Calculated results with some random noise added

Compound; System; Method; Remark; Result
low quartz (SiO2); Hf-on-Si substitution adjacent to S substituting for O; approximate HSE06; "Hf_Si–S_O(+3) may not be converged; the host may rearrange around Hf_Si–S_O(+2)"; transition level above valence band (+3/+2) 0.82 eV
bixbyite In2O3; substitutional N on the O site with Mg at a site normally held by In as its nearest neighbour; approximate HSE06; -; ε(+2/+1) − E_V 2.44 eV
hafnon, HfSiO4; Al on Si's site next to N on O's site; approximate HSE06; the host may rearrange around Al_Si–N_O(+2); location of ε(+3/+2) above the valence band edge 2.05 eV
wurtzite GaN; Li on Ga's site next to O on N's site; approximate HSE06; -; transition level above valence band (0/-1) 0.29 eV